Machine-learning estimates, not calculations

Q: What does surrogate r2SCAN+rVV10 give for a cubic indium antimonide (110)/orthorhombic ruthenium diantimonide (101) junction?
A: The work of separation per unit area is 1.2 J/m^2.

Task: estimate the surrogate r2SCAN+rVV10 result for a hexagonal Nb₂AlC(0001)/fcc palladium(111) junction.
Answer: work of separation per unit area 5.5 J/m^2

Task: estimate the surrogate r2SCAN+rVV10 result for a B2 HoMg(100)/orthorhombic SRO(010) junction.
Answer: work of separation per unit area 5.8 J/m^2

Task: estimate the surrogate r2SCAN+rVV10 result for a tetragonal hafnium dihydride (112)/hexagonal Nb₄AlC₃(0001) junction.
Answer: work of separation per unit area 2.9 J/m^2

Task: estimate the surrogate r2SCAN+rVV10 result for a MAX-phase Ti₂GaN(0001)/cubic LaRh₂(110) junction.
Answer: work of separation per unit area 4.3 J/m^2

Q: What does surrogate r2SCAN+rVV10 give for P4132 Nb3Al2C(100) on Pm-3m LaPb3(100)?
A: The work of separation per unit area is 2.4 J/m^2.

Task: estimate the surrogate r2SCAN+rVV10 result for a fcc thorium(111)/tetragonal trinickel phosphide (110) junction.
Answer: work of separation per unit area 3.3 J/m^2

Task: estimate the surrogate r2SCAN+rVV10 result for a hexagonal beryllium oxide (101̄0)/orthorhombic tin monosulfide (100) junction.
Answer: work of separation per unit area 0.5 J/m^2